Predictions of a model fitted to DFT for materials that may not exist

compound  symmetry  theory  interband imaginary permittivity ε″ at 1.25 eV
Sc₃Pt  #62  ML-r2SCAN  25.8
Er₂Si₇  #65  ML-r2SCAN  39.9
Sr₆La₂Y₂Rh₁₅O₃₁  #38  ML-r2SCAN  4.75
LaY₂P₃  #71  ML-r2SCAN+rVV10  9.8
LaMn₃Sn₆Pb₄Se₁₇  #6  ML-r2SCAN+rVV10  5.56
ZrCuNiIn  F-43m  ML-r2SCAN  29.6
CsZn₂Ga₄Au₂  #1  ML-r2SCAN  35.4
ordered Ta₀.₅Nb₂.₅C₂  #12  ML-r2SCAN  29.0
Ca2IrCu3  R-3m  ML-r2SCAN  31.6
Ca₂GeN₂  #64  ML-r2SCAN  1.52
Ti₆Cd₆Pd₂S₁₅O₃  #115  ML-r2SCAN+rVV10  3.34
Rh6Ga2B  Fm-3m  ML-r2SCAN  33.3